Neither calculated nor measured, every value below is a machine-learned model's estimate of what the named method would find. Some random noise has been added.

The interfacial work of separation (both surfaces relaxed, impurity retained by the one that binds it more strongly) obtained with estimated r2SCAN for the Ru(0001)/Hf-ended aluminium diboride-type HfB2(0001) stack with Al at a dose of 6.7e14 cm^-2 between the layers (remark: not checked against measurements) is 3.0 J/m².
We consider Rh(111) on monoclinic tungsten trioxide-type WO3(010) with an amount of S equivalent to 0.76 ML where the two meet (remark: this method failed a lab check: a work of adhesion's change between two substrates), for which the estimated r2SCAN+rVV10 interfacial work of separation (both surfaces relaxed, impurity retained by the one that binds it more strongly) is about 0.55 J/m2.
Using estimated r2SCAN+rVV10, we find that the interfacial work of separation for Cr(110) bonded to KCl(110) (rock salt structure) with a sheet density of 1.2e15 C atoms per cm² in between (remark: this method failed a lab check: a work of adhesion's change between two substrates) is 0.6 J/m².
Evaluating the relaxed work of adhesion for the Au(111)-on-Ta2Si(112) (CuAl2 structure) interface carrying 4.6 C atoms per square nanometre (remark: not checked against measurements) with estimated r2SCAN gives 1.6 J/m2.
In the case of Ca(111) on TaN-ended ε-Fe2N-type Ta2N(-12-11) with 5.9 N atoms per square nanometre between them (remark: this method has passed no lab check, and failed one on pairs that react), the interfacial work of separation (both surfaces relaxed, impurity retained by the one that binds it more strongly) from estimated r2SCAN+rVV10 is about 2.3 J/m².
[estimated r2SCAN] The interfacial work of separation for Bi(0001)/ruthenium diboride-type RuB2(110) with H impurities at 1.4e15 cm⁻² between film and substrate (remark: not checked against measurements) is 0.1 J/m².
The estimated r2SCAN+rVV10 number for the interfacial work of separation of an overlayer of CuAu(101) on HfO2(101) (tetragonal zirconia structure) with C at a dose of 3.3e14 cm^-2 at the buried interface (remark: this method failed a lab check: a work of adhesion's change between two substrates) is 1.0 J/m2.
For the interface between W(110) and anti-rutile-type Ti2N(111) containing 5.2 atoms/nm² of Ti (remark: this method has passed no lab check, and failed one on pairs that react), the estimated r2SCAN+rVV10 work of separation is about 2.50 J/m².
Result for the W(110)/La2SiO5(-101) (X1 oxyorthosilicate structure) stack with Cl at 4.8 atoms per nm² between the layers (remark: not checked against measurements), estimated r2SCAN level, relaxed work of separation (impurity left on the energetically preferred surface): 0.15 J/m2.
When the Cu(111)/N-ended TaN(10-12) (tungsten carbide structure) interface after the addition of H at a dose of 9.7e14 cm^-2 (remark: not checked against measurements) is treated with estimated r2SCAN, the relaxed work of separation (cost per unit area of detaching the film, with the impurity on the more favourable face) is about 1.18 J/m².
Within the estimated r2SCAN+rVV10 approximation, the relaxed separation work for the Sn(100)/RuSi(110) (caesium chloride structure) interface with Si at 0.62 monolayer coverage (remark: this method has passed no lab check, and failed one on pairs that react) takes the value 1.6 J/m².
